non-crystalline InSiSe (atomic ratio In:Si:Se = 19:10:71) was studied in ML-r2SCAN+rVV10 (remark: a learned potential made the glass), where its tensile modulus equals 20.3 GPa.
Within ML-DFT (r2SCAN), Ag4Sc3NpTe8 [R-3m] is found to have an electron effective mass of 0.84 m₀.
Cd2SiTe4(11-20) surface [P-3m1] was studied in ML-r2SCAN+rVV10, where its work function Φ equals 4.97 eV.
SnIr2O6 [R-3m] was studied in ML-r2SCAN+rVV10, where its shear modulus equals 92 GPa.
Within ML-DFT (r2SCAN), Sc2InGe5Pt6Pb [Imm2] is found to have a bulk modulus B0 of 133 GPa.
Mg7CdSi2Sb2P6 [P-1] was studied in ML-DFT (r2SCAN), where its ε_inf equals 9.7.
non-crystalline GeAsTeSe (atomic ratio Ge:As:Te:Se = 47:7:27:19) was studied in ML-r2SCAN+rVV10 (remark: a learned potential made the glass), where its formation energy E_f equals 0.01 eV/atom.
a-CoHfMo (atomic ratio Co:Hf:Mo = 80:16:4) was studied in ML-DFT (r2SCAN) (remark: a learned potential made the glass), where its mass density equals 10.52 g/cm^3.
Pt(111)/BaF2(111) was studied in ML-r2SCAN+rVV10 with HSE06 band edges (remark: this method failed a lab check), where its electron barrier height equals 4.37 eV.
BaAuB [P63/mmc] was studied in ML-DFT (r2SCAN), where its estimated bandgap equals 0.00 eV.
Magnesium on the boron site (MgB) in BaB2Se4 [Cccm] was studied in ML-r2SCAN+rVV10 with HSE06 band edges (remark: further charges may be stable), where its (0/1−) thermodynamic transition level above the valence band edge equals 0.54 eV.
Within ML-DFT (r2SCAN), Li25PdTe13 [Pmmm] (evaluated at temperature T = 300 K) is found to have a lattice thermal conductivity without isotope scattering of 1.44 W/m-K.